Surrogate-model predictions for possibly hypothetical materials:

ML-HSE06 predicts that Cs₃Ca₂F₂Cl₅ in #8 has an estimated smallest valence-to-conduction band separation at the same k-point of 6.9 eV.
ML-r2SCAN predicts that SrBi2O4 in I41 has a Poisson's coefficient ν of 0.28.
ML-r2SCAN+U shifted to the HSE06 gap gives NiTi(PO₄)₂ in #146 a double refraction for 589 nm light of 0.022.
ML-r2SCAN+U predicts that VAsO₂ in #12 has a net magnetization of 0.00 Bohr magnetons per atom.
ML-r2SCAN gives Gd₁₀Co₂Ni₃Se₁₀O₁₀ in #115 a volume-normalised absorption cross-section of a small spherical particle in water over 400–700 nm of 6.4 μm²/μm³.
ML-r2SCAN gives TiPt₁₂Ga₃ in #123 an imaginary part of the dielectric constant due to interband transitions at 0.5 eV of 28.
ML-r2SCAN predicts that ScIr₂Sb₂ in #129 has an imaginary part of the dielectric constant due to interband transitions at 0.5 eV of 35.
ML-r2SCAN gives CaZrVSbRu₂ in #129 a Young's modulus of 114 GPa.